Surrogate-model predictions

ML-predicted r²SCAN+rVV10 gives Pm-3n V3Sn(111) on R-3m Th3N4(0001) (remark: this method failed a lab check: work of separation) a work of separation (WoS) of 3.2 J m-2.
ML-predicted r²SCAN+rVV10 gives β′-TaRu(111) grown on triclinic Bi4O7(010) (remark: this method failed a lab check: work of separation) a work of separation (WoS) of 4 J m-2.
ML-predicted r²SCAN+rVV10 predicts that fcc Pd(100) grown on orthorhombic Sb2S3(101) (remark: this method failed a lab check: work of separation) has a work of separation (WoS) of 2.4 J m-2.
ML-predicted r²SCAN+rVV10 gives Be(0001) on VC(001) (rock salt structure) (remark: this method has passed no lab check, and failed one on pairs that react) an interfacial cleavage energy of 2.6 J m-2.
ML-predicted r²SCAN+rVV10 gives B2 ErMg(111) grown on rhombohedral Pt3Te4(0001) a work of separation (WoS) of 2.6 J m-2.
ML-predicted r²SCAN+rVV10 gives cementite-type Cr3C(010) grown on hexagonal TiB2(0001) a work of separation (WoS) of 6.8 J m-2.
ML-predicted r²SCAN+rVV10 predicts that an Ir(111) coating on LiTaO3(11−20) (remark: this method failed a lab check: a work of adhesion's change between two substrates) has an interfacial cleavage energy of 1.4 J m-2.
ML-predicted r²SCAN+rVV10 predicts that monoclinic Y2Si2O7(110) grown on cubic GeTe(100) has a work of separation (WoS) of 0.4 J m-2.